Machine-learning estimates for known or invented materials

We ran ML-r2SCAN on DyZnPO (R-3m) and found that its shear modulus μ is 63 GPa.